Estimates from a network trained on simulations for known or invented materials:

At the ML-r2SCAN+rVV10 level, orthorhombic CuLaCaTe$_2$S (Cmcm) shows a hydrostatic bulk modulus of 50 GPa.
According to ML-r²SCAN, orthorhombic Co$_{11}$AlY$_2$Si$_7$ (C222) has a hydrostatic bulk modulus of 187 GPa.
At the ML-r²SCAN level, hexagonal CuSc$_4$N$_3$ (P6$_3$/mmc) shows a hydrostatic bulk modulus of 151 GPa.
At the ML-r²SCAN level, Al26Cu9Ni6Ru12 (P63mc) shows a hydrostatic bulk modulus of 178 GPa.
According to ML-r²SCAN, monoclinic RuGaO$_4$ (C2/m) has a hydrostatic bulk modulus of 195 GPa.
At the ML-r²SCAN level, tetragonal Au$_2$Zr$_3$ (I4/mmm) shows a hydrostatic bulk modulus of 129 GPa.
At the ML-r²SCAN level, rhombohedral Ni$_6$Co$_2$AsN$_3$ (R3) shows a hydrostatic bulk modulus of 202 GPa.
At the ML-r²SCAN level, monoclinic Mg$_3$HfNa$_2$B$_2$O$_9$ (C2/c) shows a hydrostatic bulk modulus of 116 GPa.